Approximate values: calculated results with some random noise added.

The predicted (1+/0) CTL above the VBM for an oxygen divacancy (V(O)–V(O)) in bromellite (beryllia), using approximate DFT (r2SCAN), is 3.69 eV.
Approximate DFT (r2SCAN) | an yttrium-for-calcium substitution neighboring a calcium vacancy (Y(Ca)–V(Ca)) in α-calcium fluoride (remark: the host may rearrange around Y_Ca–v_Ca(-3); at or just beyond a band edge in HSE06) | (1-/3-) CTL above the VBM | 8.38 eV
In this work, the (2+/1+) CTL above the VBM for F on O's site next to a vacancy of O in monoclinic ZrO2 (P21/c) at the approximate hybrid DFT (HSE06) level is 3.6 eV.
Approximate hybrid DFT (HSE06) | N on O's site in α-quartz GeO2 (P3121) (remark: the host may rearrange around N_O(+2)) | (2+/1+) CTL above the VBM | 1.20 eV
Within approximate DFT (r2SCAN), the (1+/0) CTL above the VBM for a boron-for-silicon substitution neighboring a tin-for-silicon substitution (B(Si)–Sn(Si)) in alpha-quartz silicon dioxide (remark: the host may rearrange around B_Si–Sn_Si(+1)) comes to -0.7 eV.
With approximate DFT (r2SCAN), the (1-/2-) CTL above the VBM for an aluminum-for-silicon substitution neighboring a nitrogen vacancy (Al(Si)–V(N)) in sinoite (disilicon dinitride oxide) (remark: Al_Si–v_N can rearrange into a lower defect) is 4.00 eV.
We consider a chlorine-for-tellurium substitution neighboring a zinc vacancy (Cl(Te)–V(Zn)) in zinc telluride, for which the approximate hybrid DFT (HSE06) (1+/0) CTL above the VBM is about 0.35 eV.
Density functional theory with approximate DFT (r2SCAN) puts the (1+/0) CTL above the VBM for Si on Ga's site next to interstitial F in InGaZnO4 (P2/m, an ordered alloy) (remark: Si_Ga–F_i(0) can rearrange into a lower defect; Si_Ga–F_i can rearrange into a lower defect) at -0.1 eV.
Applied to a substitutional gallium atom neighboring an interstitial carbon atom (Ga(Si)–C(i)) in silicon (remark: the host may rearrange around Ga_Si–C_i(+1)), approximate DFT (r2SCAN) gives the (1+/0) CTL above the VBM as about -0.4 eV.
Density functional theory with approximate DFT (r2SCAN) puts the (1+/0) CTL above the VBM for a nitrogen–silicon divacancy (V(N)–V(Si)) in sinoite (disilicon dinitride oxide) (remark: v_N–v_Si can rearrange into a lower defect) at 0.32 eV.
Property: (3+/2+) CTL above the VBM; system: Ga on Mg's site next to Ti on Mg's site in MgO (Fm-3m); approximate PBE0 value: 3.5 eV.
